Sc2Al7Ba3 in Cmmm, #65 by ML-DFT (r2SCAN) -> product of resistivity and electron mean free path along the most favourable axis 20 ×10⁻¹⁶ Ω m²
Rh2Mo7Fe7Ta28Y5 in P-3m1, #164 by ML-DFT (r2SCAN) -> bulk resistivity × electron mean free path 24 ×10⁻¹⁶ Ω m²
PaCo2Ba2O6 in Pmmm, #47 by ML-r2SCAN+U -> shear sound velocity 2.7 km s⁻¹
PdNa2H4 in I4/mmm, #139 by ML-DFT (r2SCAN) -> me*[001] 0.8 m_e
GaFr4CsO4 in Pbca, #61 by ML-DFT (r2SCAN) -> me*[001] 0.4 m_e
Mn2RbK2Cl7 in I4/mmm, #139 by ML-r2SCAN+rVV10 shifted to the HSE06 gap -> energy at which direct absorption first reaches 1 per micrometre 5.7 eV
Y5In5Ag2Te4Pd2 in Cmce, #64 by ML-DFT (r2SCAN) -> second-order elastic constant C13 50 GPa
V6HfP4 in P-3m1, #164 by ML-DFT (r2SCAN) -> DOS(EF) 0.57 per eV per atom